Estimates for ideal, clean interfaces

[ML-predicted r²SCAN+rVV10] V(110) on Zr-ended CaZrO3(010) (orthorhombic perovskite structure) (remark: this method failed a lab check: a work of adhesion's change between two substrates): interfacial work of separation = 2.2 J/m^2
[ML-predicted r²SCAN+rVV10] MnIr(101) on a PbI2(0001) [4H polytype] substrate (remark: this method failed a lab check: work of separation): interfacial work of separation = 0.6 J/m^2
[ML-predicted r²SCAN+rVV10] P63/mmc Al5C3N(0001) on Fd-3m ZnGa2O4(111): interfacial work of separation = 2 J/m^2
[ML-predicted r²SCAN+rVV10] Ti2GaN(0001) on a MoC(10-10) substrate: interfacial work of separation = 6.7 J/m^2
[ML-predicted r²SCAN+rVV10] LiPd(10-11) on a BiGaO3(001) substrate (remark: this method failed a lab check: work of separation): interfacial work of separation = 1.4 J/m^2
[ML-predicted r²SCAN+rVV10] Pm-3m PrMg(100) on R-3m Bi2Te2Se(0001) (remark: this method failed a lab check: work of separation): interfacial work of separation = 1.9 J/m^2
[ML-predicted r²SCAN+rVV10] PtSe2(0001) on a hexagonal ZnS(10-10) substrate (remark: this method failed a lab check: work of separation): interfacial work of separation = 0.4 J/m^2
[ML-predicted r²SCAN+rVV10] Cu(110) on a BaHI(001) substrate (remark: this method failed a lab check: work of separation): interfacial work of separation = 0.5 J/m^2
[ML-predicted r²SCAN+rVV10] P63/mmc CuS(0001) on P63/mmc Zr2InN(10-10): interfacial work of separation = 2.1 J/m^2
[ML-predicted r²SCAN+rVV10] Im-3m K(111) on P6/mmm YGa2(0001): interfacial work of separation = 1.3 J/m^2
[ML-predicted r²SCAN+rVV10] LaScO3(100) on a HgF2(110) substrate: interfacial work of separation = 2.3 J/m^2
[ML-predicted r²SCAN+rVV10] Na(110) on NaTaO3(001) (orthorhombic perovskite structure) (remark: this method failed a lab check: a work of adhesion's change between two substrates): interfacial work of separation = 0.8 J/m^2
[ML-predicted r²SCAN+rVV10] Sb2Te(0001) on a MoO3(100) substrate (remark: this method failed a lab check: work of separation): interfacial work of separation = 0.4 J/m^2
[ML-predicted r²SCAN+rVV10] GaSb(110) on a Ba2BiSbO6(10-14) substrate: interfacial work of separation = 0.9 J/m^2
[ML-predicted r²SCAN+rVV10] I4/m Nb4N5(100) on Pnma AlO2H(100) (remark: this method failed a lab check: work of separation): interfacial work of separation = 1.1 J/m^2
[ML-predicted r²SCAN+rVV10] R-3 MnTiO3(0001) on P-3m1 BaMg2P2(0001): interfacial work of separation = 1.4 J/m^2